Surrogate-model predictions

crystal  case  method  result
4H-SiC  Te dopant on a C site complexed with a Cl dopant on a C site  ML-estimated HSE06  binding energy for Cl_C (q = +3) + Te_C (q = +2) ⇌ (Cl_C-Te_C) (q = +5) (> 0 is attractive) -2.17 eV
rock-salt MgO  Fe in an interstitial position complexed with C in an interstitial position  ML-HSE06  binding energy for C_i (q = 0) + Fe_i (q = +1) ⇌ (C_i-Fe_i) (q = +1) (> 0 is attractive) 1.06 eV